# Output of a DFT surrogate for known or invented materials (not simulated directly)

[ML-r²SCAN] HfAu₅ (C2/m): absorption cross section per particle volume (C_abs/V) for a small sphere immersed in water, 700 to 1350 nm = 6.23 μm²/μm³
[ML-r²SCAN] PdPt2Al6 (P-3m1): absorption cross section per particle volume (C_abs/V) for a small sphere immersed in water, 700 to 1350 nm = 1.44 μm²/μm³
[ML-r²SCAN] Ca2Cu3Sb2 (C2/m): absorption cross section per particle volume (C_abs/V) for a small sphere immersed in water, 700 to 1350 nm = 6.54 μm²/μm³
[ML-r²SCAN] EuRh (Pm3̄m): absorption cross section per particle volume (C_abs/V) for a small sphere immersed in water, 700 to 1350 nm = 6.36 μm²/μm³
[ML-r²SCAN] Mg5Si3N (P63/mcm): absorption cross section per particle volume (C_abs/V) for a small sphere immersed in water, 700 to 1350 nm = 6.22 μm²/μm³
[ML-r²SCAN] Eu₅Pb₃ (I4/mcm): absorption cross section per particle volume (C_abs/V) for a small sphere immersed in water, 700 to 1350 nm = 6.67 μm²/μm³
[ML-r²SCAN] Zr₄RuCu₃ (I4/mmm): absorption cross section per particle volume (C_abs/V) for a small sphere immersed in water, 700 to 1350 nm = 5.44 μm²/μm³
[ML-r²SCAN] Ca₂Cu₉Zn₈ (R3̄m): absorption cross section per particle volume (C_abs/V) for a small sphere immersed in water, 700 to 1350 nm = 2.01 μm²/μm³
[ML-r²SCAN] CaGaAs (P4/nmm): absorption cross section per particle volume (C_abs/V) for a small sphere immersed in water, 700 to 1350 nm = 8.33 μm²/μm³
[ML-r²SCAN] Sr₁₂La₂In₄Mo₃Pt₆ (Immm): absorption cross section per particle volume (C_abs/V) for a small sphere immersed in water, 700 to 1350 nm = 6.15 μm²/μm³
[ML-r²SCAN] Sc₂ZrAg₆ (C2/m): absorption cross section per particle volume (C_abs/V) for a small sphere immersed in water, 700 to 1350 nm = 5.87 μm²/μm³
[ML-r²SCAN] Ca₂LaAu₂ (Pmmn): absorption cross section per particle volume (C_abs/V) for a small sphere immersed in water, 700 to 1350 nm = 5.82 μm²/μm³
[ML-r²SCAN] SrMg₂ZrGe₂Pd₂ (R3): absorption cross section per particle volume (C_abs/V) for a small sphere immersed in water, 700 to 1350 nm = 5.78 μm²/μm³
[ML-r²SCAN] Zn2TiAl (P4/mmm): absorption cross section per particle volume (C_abs/V) for a small sphere immersed in water, 700 to 1350 nm = 6.27 μm²/μm³
[ML-r²SCAN] AsSeO₅ (C2/c): absorption cross section per particle volume (C_abs/V) for a small sphere immersed in water, 700 to 1350 nm = 12.0 μm²/μm³
[ML-r²SCAN] Zn₃Ir₃Al₂ (Pmmm): absorption cross section per particle volume (C_abs/V) for a small sphere immersed in water, 700 to 1350 nm = 5.89 μm²/μm³
[ML-r²SCAN] CoAu₂Sn₄ (C2/m): absorption cross section per particle volume (C_abs/V) for a small sphere immersed in water, 700 to 1350 nm = 3.87 μm²/μm³
[ML-r²SCAN] Sr4LiSi2Ni7P6 (C2): absorption cross section per particle volume (C_abs/V) for a small sphere immersed in water, 700 to 1350 nm = 7.93 μm²/μm³
[ML-r²SCAN] Nd₆Sc₃Al₃Zn₄Si₁₁ (Pmm2): absorption cross section per particle volume (C_abs/V) for a small sphere immersed in water, 700 to 1350 nm = 4.86 μm²/μm³
[ML-r²SCAN] Ca2In3Al5 (Ibam): absorption cross section per particle volume (C_abs/V) for a small sphere immersed in water, 700 to 1350 nm = 4.11 μm²/μm³
[ML-r²SCAN] Ag₂Au₃Al₂ (C2/m): absorption cross section per particle volume (C_abs/V) for a small sphere immersed in water, 700 to 1350 nm = 3.48 μm²/μm³
[ML-r²SCAN] MgPtNiGa (Pmmm): absorption cross section per particle volume (C_abs/V) for a small sphere immersed in water, 700 to 1350 nm = 6.12 μm²/μm³
[ML-r²SCAN] Sc₄NiIr₂Zn (R3̄m): absorption cross section per particle volume (C_abs/V) for a small sphere immersed in water, 700 to 1350 nm = 7.34 μm²/μm³
[ML-r²SCAN] EuPd (Pm3̄m): absorption cross section per particle volume (C_abs/V) for a small sphere immersed in water, 700 to 1350 nm = 6.65 μm²/μm³